# Estimates from a network trained on simulations for real and hypothetical materials

Compound, Method, Remark, Result
interface of BaTiO3 with LaGa0.5Sc0.5O3 on KNbO3(001), an ML model of a dielectric-dependent hybrid+SOC, this method failed a lab check, E_v(BaTiO3) - E_v(LaGa0.5Sc0.5O3) 0.27 eV
interface of β-(Al0.375Ga0.625)2O3 with β-Al0.5In0.25Ga1.25O3 on β-Al0.25In0.25Ga1.5O3(001), an ML model of a dielectric-dependent hybrid+SOC, this method failed a lab check, E_v(β-Al0.75Ga1.25O3) - E_v(β-Al0.5In0.25Ga1.25O3) -0.08 eV
La0.5Bi0.5Sc0.5In0.5O3/Sr0.5Pb0.5HfO3 on KNbO3(001), an ML model of a dielectric-dependent hybrid+SOC, this method failed a lab check, E_v(La0.5Bi0.5Sc0.5In0.5O3) - E_v(Sr0.5Pb0.5HfO3) 0.09 eV
interface of Ba0.5Pb0.5Hf0.75Ti0.25O3 with SrHfO3 on BaSn0.5Ti0.5O3(001), an ML model of a dielectric-dependent hybrid+SOC, this method failed a lab check, E_v(Ba0.5Pb0.5Hf0.75Ti0.25O3) - E_v(SrHfO3) 0.97 eV
SrSnO3/Sr0.5Pb0.5Sn0.75Ti0.25O3 on SrTiO3(001), an ML model of a dielectric-dependent hybrid+SOC, this method failed a lab check, E_v(SrSnO3) - E_v(Sr0.5Pb0.5Sn0.75Ti0.25O3) -1.45 eV
interface of Ba0.5Sr0.5TiO3 with LaAl0.5In0.5O3 on PbSnO3(001), an ML model of a dielectric-dependent hybrid+SOC, this method failed a lab check, E_v(Ba0.5Sr0.5TiO3) - E_v(LaAl0.5In0.5O3) 0.51 eV
interface of β-Al1.25In0.25Ga0.5O3 with β-Al0.75In0.25GaO3 on β-Al0.5Ga1.5O3(001), an ML model of a dielectric-dependent hybrid+SOC, this method failed a lab check, E_v(β-Al1.25In0.25Ga0.5O3) - E_v(β-Al0.75In0.25GaO3) -0.19 eV
BaSnO3/K0.5Ag0.5Ta0.25Nb0.75O3 on SrZrO3(001), an ML model of a dielectric-dependent hybrid+SOC, this method failed a lab check, E_v(BaSnO3) - E_v(K0.5Ag0.5Ta0.25Nb0.75O3) -0.75 eV
interface of β-(Al0.75In0.25)2O3 with β-(Al0.625Ga0.375)2O3 on β-AlGaO3(001), an ML model of a dielectric-dependent hybrid+SOC, this method failed a lab check, E_v(β-Al1.5In0.5O3) - E_v(β-Al1.25Ga0.75O3) 0.07 eV
interface of SrHfO3 with KTa0.5Sb0.5O3 on KTaO3(001), an ML model of a dielectric-dependent hybrid+SOC, this method failed a lab check, E_v(SrHfO3) - E_v(KTa0.5Sb0.5O3) 0.15 eV
interface of K0.5Na0.5TaO3 with LaAl0.25Sc0.75O3 on LaAl0.5In0.5O3(001), an ML model of a dielectric-dependent hybrid+SOC, this method failed a lab check, E_v(K0.5Na0.5TaO3) - E_v(LaAl0.25Sc0.75O3) -0.13 eV
β-Al0.25In0.5Ga1.25O3/β-Al1.25In0.5Ga0.25O3 on β-Ga2O3(001), an ML model of a dielectric-dependent hybrid+SOC, this method failed a lab check, E_v(β-Al0.25In0.5Ga1.25O3) - E_v(β-Al1.25In0.5Ga0.25O3) 0.31 eV
interface of β-AlIn0.5Ga0.5O3 with β-Al1.5In0.25Ga0.25O3 on β-Ga2O3(−201), an ML model of a dielectric-dependent hybrid+SOC, this method failed a lab check, E_v(β-AlIn0.5Ga0.5O3) - E_v(β-Al1.5In0.25Ga0.25O3) 0.44 eV
interface of SrHf0.5Ti0.5O3 with PbZr0.25Ti0.75O3 on KNbO3(001), an ML model of a dielectric-dependent hybrid+SOC, this method failed a lab check, E_v(SrHf0.5Ti0.5O3) - E_v(PbZr0.25Ti0.75O3) -1.21 eV
PbSn0.5Ti0.5O3/NaSbO3 on SrTiO3(001), an ML model of a dielectric-dependent hybrid+SOC, this method failed a lab check, E_v(PbSn0.5Ti0.5O3) - E_v(NaSbO3) 1.68 eV
interface of KTa0.25Nb0.75O3 with KTaO3 on BiScO3(001), an ML model of a dielectric-dependent hybrid+SOC, this method failed a lab check, E_v(KTa0.25Nb0.75O3) - E_v(KTaO3) 0.17 eV
interface of YLuO3 with SrTiO3 on PbSnO3(001), an ML model of a dielectric-dependent hybrid+SOC, this method failed a lab check, E_v(YLuO3) - E_v(SrTiO3) -0.02 eV
interface of Ba0.5Pb0.5SnO3 with SrTiO3 on GdScO3(001), an ML model of a dielectric-dependent hybrid+SOC, this method failed a lab check, E_v(Ba0.5Pb0.5SnO3) - E_v(SrTiO3) -0.17 eV
La0.5Y0.5InO3/Sr0.5Pb0.5ZrO3 on LaScO3(001), an ML model of a dielectric-dependent hybrid+SOC, this method failed a lab check, E_v(La0.5Y0.5InO3) - E_v(Sr0.5Pb0.5ZrO3) -0.66 eV
interface of β-AlGaO3 with β-(In0.25Ga0.75)2O3 on β-Al0.75Ga1.25O3(001), an ML model of a dielectric-dependent hybrid+SOC, this method failed a lab check, E_v(β-AlGaO3) - E_v(β-In0.5Ga1.5O3) -0.33 eV
LaLuO3/SrHfO3 on SrTiO3(001), an ML model of a dielectric-dependent hybrid+SOC, this method failed a lab check, E_v(LaLuO3) - E_v(SrHfO3) 0.95 eV
interface of LaGaO3 with BiAl0.5Sc0.5O3 on K0.5Ag0.5TaO3(001), an ML model of a dielectric-dependent hybrid+SOC, this method failed a lab check, E_v(LaGaO3) - E_v(BiAl0.5Sc0.5O3) -0.77 eV
interface of SrGeO3 with KTa0.5Nb0.5O3 on SrGeO3(001), an ML model of a dielectric-dependent hybrid+SOC, this method failed a lab check, E_v(SrGeO3) - E_v(KTa0.5Nb0.5O3) 0.25 eV
interface of LaAl0.5Sc0.5O3 with KNbO3 on LaScO3(001), an ML model of a dielectric-dependent hybrid+SOC, this method failed a lab check, E_v(LaAl0.5Sc0.5O3) - E_v(KNbO3) -0.27 eV